ML-r2SCAN+rVV10 gives the (100) surface of PtIr2S3 (P21) an ionization potential of 5.43 eV.
ML-r2SCAN with HSE06 band edges predicts that interstitial H in Cu2MgSiSeS3 (Cm) (remark: further charges may be stable) has a transition level above valence band (0/-1) of 1.31 eV.
ML-DFT-r2SCAN predicts that the (113) surface of Li6TlIn3 (P21/m) has a work function of 3.56 eV.
ML-r2SCAN+rVV10 with HSE06 band edges gives Nb2Se9(010) grown on tetragonal ZrO2(101) a valence offset (film less substrate) of 2.65 eV.
ML-DFT-r2SCAN gives Zn31GeO16S16 (C2) (remark: without LO-TO splitting) a top optical phonon of 541 cm⁻¹.
ML-DFT-r2SCAN gives LaIn2Cu3Pt3Rh (Amm2) a plasma frequency of 3.88 eV.
ML-DFT-r2SCAN predicts that SmP5O14 (C2/c) has a hole mass of 12.4 m_e.
ML-DFT-r2SCAN predicts that largely disordered AlY on amorphous ZrO2 (remark: a learned potential made the glass) has a unrelaxed work of separation of 3.86 J/m².